All values below are estimates from a machine-learned model of what the named method would give, not calculations or measurements. Some random noise has been added.

For the binding energy (separated minus paired, all defects neutral) for substitutional Al on the Ca site next to a vacant Ca site in CaF2, the estimated HSE06 value is 6.3 eV.
The table lists the estimated r2SCAN+rVV10 relaxed work of separation (cost per unit area of detaching the film, with the impurity on the more favourable face) for an interface holding O at 1.50 monolayer coverage between Bi(0001) and Ti2N(111) (anti-rutile structure) (remark: this method has passed no lab check, and failed one on pairs that react) as 0.37 J/m².
For a system consisting of the complex formed when a single Hf interstitial joins a dopant-vacancy complex of composition Ga3V in germanium, the estimated HSE06 trapping energy (energy released when the neutral cluster binds one more neutral interstitial) is 2.3 eV.
Note on a complex of one F atom in place of a host N atom and substitutional vanadium on the B site at nearest-neighbour separation in cubic BN: binding energy (drop in energy from two distant neutral defects to one neutral pair) with estimated HSE06 is 0.88 eV.
